# Approximate values from a learned model (not calculations)

[ML-r²SCAN+rVV10] indium tin gallium oxide glass (Sn/(In+Sn+Ga) = 0.13, Ga/(In+Sn+Ga) = 0.04) (remark: a learned potential made the glass): tensile modulus = 112 GPa
[ML-HSE06] Tl2BeIn4F8 (P-4n2): ε_∞ = 4.57
[ML-r²SCAN] film of Ni3Ta on amorphous HfO2 (remark: a learned potential made the glass; this method failed a lab check): effective metal work function = 4.10 eV
[ML-r²SCAN] Co2MnSb (Fm-3m), (111) surface plane: surface energy = 1.96 J/m²
[ML-r²SCAN] Ca0.48B0.34Si0.18O1.35 glass (remark: a learned potential made the glass): total dielectric constant (electronic + ionic) = 8.7
[ML-HSE06 + SOC] GaAsSb (Sb content 43.75%)–GaAs heterointerface, coherently strained to (001)-oriented GaSb (remark: this method failed a lab check): valence band lineup (first layer measured from the second layer) = 0.11 eV
[ML-r²SCAN+rVV10] Sb0.54Te0.35Ge0.11 glass (remark: a learned potential made the glass): mass per unit volume = 5.95 g/cm³
[ML-HSE06 + SOC] In0.3125Al0.3125Ga0.375P/Ge0.9375Sn0.0625 on Ge(110) (remark: this method failed a lab check): valence band lineup (first layer measured from the second layer) = -1.34 eV
[ML-r²SCAN with hybrid band edges] amorphous B0.5Ga0.5O0.91N0.39–1L WSe2 interface (remark: a learned potential made the glass; this method failed a lab check): CBO (insulator relative to the semiconductor) = 0.72 eV
[ML-r²SCAN] Mg2PdO4 (Imma): hole effective mass m_h* = 1.97 mₑ
[ML-r²SCAN] Rb2PdF6 (P63mc): modulus of elasticity in shear = 12.0 GPa
[ML-r²SCAN+rVV10 with HSE06 band edges] Au(001) bonded to X2 oxyorthosilicate-structured Y2SiO5(−111): n-type Schottky barrier = 3.73 eV
[ML-HSE06] LiCu2SbS4 (I-42m), (102) surface plane, from the bulk band edges: ionisation energy = 5.96 eV
[ML-HSE06 + SOC] In0.75Ga0.25As0.3125P0.6875–Zn0.8125Mg0.1875S0.875Te0.125 heterointerface, coherently strained to (110)-oriented InSb (remark: this method failed a lab check): valence band lineup (first layer measured from the second layer) = 0.39 eV
[ML-r²SCAN+rVV10] bilayer PtTeSe (remark: this method failed a lab check): separation energy per unit area = 0.387 J/m²
[ML-HSE06] Cs2Th2Te5 (P-1): predicted band gap E_g = 1.76 eV
[ML-r²SCAN] InCrO3 (R-3), (10-14) surface plane: ionisation energy = 5.39 eV
[ML-r²SCAN] GaN (Fm-3m), neutral gallium vacancy (V_Ga), Ga-rich limit: ΔE_f = 3.41 eV
[ML-HSE06] Sr(NH3)2I2 (P2_1): predicted band gap E_g = 4.94 eV
[ML-r²SCAN+rVV10] Y3U2P7Se3S23 (P-1): hole effective mass m_h* = 16.7 mₑ
[ML-r²SCAN+rVV10] Al8CuB3Te8S9 (P-1): ΔE_f = -0.65 eV atom⁻¹
[ML-r²SCAN] PdGe on AlGaN2(0001): energy per unit interface area = 1.54 J/m²
[ML-r²SCAN with hybrid band edges] amorphous Si0.9P0.1O1.76N0.2–Si interface (remark: a learned potential made the glass; this method failed a lab check): CBO (insulator relative to the semiconductor) = 2.97 eV
[ML-r²SCAN, quasi-harmonic to first order] Gd6C3Cl5 (C2/m): mean linear thermal expansion coefficient at room temperature from r2SCAN = 12.2 ×10⁻⁶ K⁻¹
[ML-r²SCAN+rVV10] Zr0.83La0.08Y0.06Al0.03Ox glass (remark: a learned potential made the glass): mass per unit volume = 5.51 g/cm³
[ML-r²SCAN+rVV10] TaBeSn (F-43m): modulus of elasticity in shear = 47.5 GPa
[ML-r²SCAN] Pb2MnS2F2 (P-4m2): m_e* = 0.47 mₑ
[ML-r²SCAN] Cu3N3H2 (P1): bulk modulus B_0 = 46.4 GPa
[ML-r²SCAN+rVV10] Si0.59Sr0.26Hf0.15O1.74 glass (remark: a learned potential made the glass): mass per unit volume = 3.94 g/cm³
[ML-r²SCAN+rVV10] La0.71Sr0.29O1.35 glass (remark: a learned potential made the glass): per-atom formation energy = -3.44 eV atom⁻¹
[ML-r²SCAN+rVV10] CuAu(001) on top of Gd2O3(110) (remark: this method failed a lab check): work of separation per unit area = 1.49 J/m²
[ML-r²SCAN] Sr3GeN3 (R-3), (11-26) surface plane: surface energy = 0.83 J/m²